Estimates, from a fitted model

# ML-estimated shear modulus [GPa]
SiMo$_5$C$_2$: 130
CsTl$_3$InBr$_7$ (cesium thallium indium bromide): 6.4
SrVN$_3$ (strontium vanadium nitride): 50
SbH$_3$ (antimony trihydride): 4.56
Cr2C: 136
Ba6Si3SnO10: 34.6
intermetallic MnGaCu$_2$: 42.7
Sm$_2$Ge$_2$O$_7$ (samarium pyrogermanate): 57
TeS: 12.4
In$_{0.93}$Ni$_{0.07}$TaO$_4$ (indium nickel tantalum oxide): 79
KTaAs$_2$O$_6$ [Pmn2$_1$]: 21.9
cubic perovskite rubidium copper trifluoride: 29.3
NaHoGa$_2$Te$_3$S$_2$: 16.2
Dy3NC [Pm-3m]: 74
Mg$_2$Ge$_{0.1}$Si$_{0.9}$: 47.6
Mg$_{0.076}$Al$_{1.99}$Zn$_{0.74}$Fe$_{0.18}$Cu$_{0.004}$O$_4$: 102
LiLaV$_4$O$_{12}$ (lithium lanthanum vanadium oxide): 27.2
intermetallic NbCu$_2$: 74
CaKF$_3$ (calcium potassium fluoride) [Pm$\bar{3}$m]: 28.3
intermetallic VRhNi: 101
K2HBr3: 7.7
CrGe$_2$ (chromium germanide): 85
Mo$_5$Ge$_3$Si: 108
CsYO2: 46.6
Nb2B3: 214
HoAuC$_2$ (holmium gold carbide): 52
RbTmSiO$_4$: 48.2
Ca$_2$ZnSb$_2$ (calcium zinc antimonide): 24.6
MgB$_{0.89}$C$_{1.11}$ [P6/mmm]: 97
Hf3WFe8: 89
CrO$_4$ (chromium oxide): 8.0
GdB$_2$Si$_2$: 88